Compound	Space group	System	Theory	Remark	Result
TmY$_3$O$_6$	C2, #5	-	ML-hybrid DFT (HSE06)	-	electronic permittivity 3.55
monolayer arsenene on Ta(110)	-	-	ML-r2SCAN+rVV10	-	unrelaxed work of separation 3.23 J/m²
MnRhPt$_6$	P$\bar{4}$m2, #115	(100) surface plane	ML-DFT (r2SCAN)	-	work function 5.11 eV
ScPt$_3$ (111) (Pm$\bar{3}$m) on a BaCeO$_3$ (010) (Pnma) substrate	-	-	ML-r2SCAN+rVV10 with HSE06 band edges	this method failed a lab check	electron barrier 1.21 eV
Bi in W at 800 K	-	-	ML-DFT (r2SCAN)	-	free energy of segregation to grain boundaries -2.31 eV
Ba$_{12}$Mg$_2$ZrN$_8$Te$_4$	P2, #3	-	ML-r2SCAN+rVV10	-	estimated band gap 1.25 eV
Sc$_5$Ge$_3$	P6$_3$/mcm, #193	$\mathrm{V_{Sc}}$ migration, path: the easiest	ML-r2SCAN on a learned potential's paths	-	migration barrier 1.33 eV
MnAu$_3$Te$_2$Sn$_2$	P4/mmm, #123	-	ML-DFT (r2SCAN)	-	bulk modulus 66 GPa